Within ML-r²SCAN, monoclinic BiFeLa4 [C2/m, #12] is found to have an absorptance averaged over the solar spectrum in the opaque limit of 44.1 %.
Within ML-r²SCAN, rhombohedral C3Ir4Sc8Zn [R-3m, #166] is found to have an absorptance averaged over the solar spectrum in the opaque limit of 44.5 %.
Within ML-r²SCAN, tetragonal Co3PtSb4Sr2 [P-4m2, #115] is found to have an absorptance averaged over the solar spectrum in the opaque limit of 48.5 %.
monoclinic Al3As6BSc4 [C2/m, #12] was studied in ML-r²SCAN, where its absorptance averaged over the solar spectrum in the opaque limit equals 56.4 %.
monoclinic Al4Ga2La3 [C2/m, #12] was studied in ML-r²SCAN, where its absorptance averaged over the solar spectrum in the opaque limit equals 50.9 %.
orthorhombic GaGeMg [Pnma, #62] was studied in ML-r²SCAN, where its absorptance averaged over the solar spectrum in the opaque limit equals 30.9 %.
Ti4NiC2As [P-6m2] was studied in ML-r²SCAN, where its absorptance averaged over the solar spectrum in the opaque limit equals 45.4 %.
orthorhombic AgInZnZr [Pmmm, #47] was studied in ML-r²SCAN, where its absorptance averaged over the solar spectrum in the opaque limit equals 47.4 %.
Within ML-r²SCAN, rhombohedral Ga4LaRh2Ru [R-3m, #166] is found to have an absorptance averaged over the solar spectrum in the opaque limit of 47.0 %.
Within ML-r²SCAN, rhombohedral Ca2Mg9Pd [R-3m, #166] is found to have an absorptance averaged over the solar spectrum in the opaque limit of 20.5 %.
CuAsSe [Pmn21] was studied in ML-r²SCAN, where its absorptance averaged over the solar spectrum in the opaque limit equals 52.6 %.
hexagonal Mo2PtRhZn4 [P-6m2, #187] was studied in ML-r²SCAN, where its absorptance averaged over the solar spectrum in the opaque limit equals 40.7 %.